# Properties predicted by machine learning for real and hypothetical materials (not first-principles results)

crystal  symmetry  system  method  remark  result
Ba4BiAsBr2  #19  -  ML-r²SCAN+rVV10  -  m_e* 0.5 m₀
Ta2Si3(010) slab  #63  -  an ML model of the study of adsorption in HSE06 (starting from r²SCAN's structures)  -  E_ad of H using HSE06 -0.2 eV
BeZnSe2  #160  Zn-on-Se antisite (ZnSe)  ML-r²SCAN+rVV10 with HSE06 band edges  further charges may be stable  E(1-/0) - E_VBM 2.2 eV
As(0001)/single-layer WSi2N4 junction  -  -  ML-r²SCAN+rVV10 with HSE06 band edges  this method failed a lab check  electron injection barrier 1.5 eV
Sr4MoO6  #15  -  ML-r²SCAN+U  -  bulk modulus B 101 GPa
Nd3Se7(101) slab  #71  -  ML-r²SCAN+rVV10  -  work function φ 5.1 eV
orthorhombic K2Se3(110)/monoclinic Nb2O5(001) heterojunction  -  -  ML-r²SCAN+rVV10 with HSE06 band edges  -  valence band step from the substrate to the film 3.0 eV
Ba2MgC6F7  #47  -  ML-DFT-r2SCAN  -  plasma energy 2.6 eV
Al2AsP  P-4m2  Sm on Al's site  ML-r²SCAN with HSE06 band edges  further charges may be stable; 4f levels left out  E(0/1+) - E_VBM 0.1 eV
Ba5LiCa2O  #123  -  ML-r²SCAN+rVV10  -  shear modulus of elasticity 8 GPa
NaYTi2Sn2O10(100) slab  #5  -  ML-DFT-r2SCAN  -  surface energy σ 1.0 J m⁻²
Ca4Al2O6(O2)  P21/c  -  ML-DFT-r2SCAN  -  shear modulus of elasticity 46 GPa